Learned estimates of DFT results for materials that may not exist (not first-principles results).

Calculations on Ba1 Mg4 O5 (C2/m) with ML-DFT-r2SCAN (remark: without LO-TO splitting) yield a top optical phonon of 620 cm⁻¹.
With ML-r2SCANh, we obtain for O16 Sr1 Ta6 (Amm2) (remark: without LO-TO splitting) a top optical phonon of 933 cm⁻¹.
Calculations on F7 P1 Ru1 (P3m1) with ML-r2SCAN+rVV10 (remark: without LO-TO splitting) yield a top optical phonon of 942 cm⁻¹.
With ML-DFT-r2SCAN, we obtain for Bi2 O17 Sn4 Te3 (C2/c) (remark: without LO-TO splitting) a top optical phonon of 753 cm⁻¹.
Calculations on In6 O12 W1 Zn1 (P-1) with ML-r2SCAN+U (remark: without LO-TO splitting) yield a top optical phonon of 682 cm⁻¹.
Calculations on AuBiF6 (Cm) with ML-r2SCAN+U (remark: without LO-TO splitting) yield a top optical phonon of 573 cm⁻¹.
Calculations on Ag1 Bi1 O1 S1 (Ima2) with ML-DFT-r2SCAN (remark: without LO-TO splitting) yield a top optical phonon of 452 cm⁻¹.
With ML-DFT-HSE06, we obtain for Hf1 Li3 S8 Y3 (R-3m) (remark: without LO-TO splitting) a top optical phonon of 344 cm⁻¹.
With ML-DFT-r2SCAN, we obtain for Be1 Cd2 Cu1 O4 (Imma) (remark: without LO-TO splitting) a top optical phonon of 747 cm⁻¹.
Calculations on Ag1 Sc1 Se1 Te1 (I212121) with ML-r2SCAN+rVV10 (remark: without LO-TO splitting) yield a top optical phonon of 255 cm⁻¹.
Calculations on As1 La5 S2 Se6 Zn1 (P-1) with ML-r2SCAN+rVV10 (remark: without LO-TO splitting) yield a top optical phonon of 290 cm⁻¹.
With ML-r2SCAN+U, we obtain for Co1 O9 Sn2 Sr4 (Pca21) (remark: without LO-TO splitting) a top optical phonon of 684 cm⁻¹.
Calculations on orthorhombic CoP with ML-DFT-r2SCAN (remark: without LO-TO splitting) yield a top optical phonon of 446 cm⁻¹.
Calculations on Ca1 O4 Sc2 (Fd-3m) with ML-DFT-r2SCAN (remark: without LO-TO splitting) yield a top optical phonon of 629 cm⁻¹.
Calculations on Mg1 O2 Zn1 (Pmc21) with ML-DFT-r2SCAN (remark: without LO-TO splitting) yield a top optical phonon of 576 cm⁻¹.
With ML-DFT-r2SCAN, we obtain for Ba1 Cr2 K2 O8 (R-3m) (remark: without LO-TO splitting) a top optical phonon of 958 cm⁻¹.